Learned estimates of DFT results for real and hypothetical materials:

[ML-r2SCAN+rVV10] amorphous Zr89La11 oxynitride with 20% N (remark: a learned potential made the glass): formation energy = -3.25 eV/atom
[ML-hybrid DFT (HSE06)] Sr2VN3 (Cmce), N vacancy (remark: further charges may be stable): transition level above valence band (+1/0) = 2.29 eV
[ML-DFT (r2SCAN)] Pd7MgTe2 (No. 139): bulk modulus = 125 GPa
[ML-r2SCAN and r2SCAN+rVV10] VCuCs2S4 (No. 70): static permittivity = 6.9
[ML-r2SCAN+rVV10] Mn3Ca3H3ClO7(1 2 1) surface (No. 11), from the bulk band edges: ionization energy = 4.14 eV
[ML-r2SCAN+rVV10] C7H7BrN2O (No. 2): hole mass = 6.0 m_e
[ML-r2SCAN+rVV10] bilayer Cu3Se2O6I2 (remark: this method failed a lab check): work of separation = 0.258 J/m²
[ML-DFT (r2SCAN)] Cd2AgLi6(10-11) surface (No. 166): surface energy = 0.65 J/m2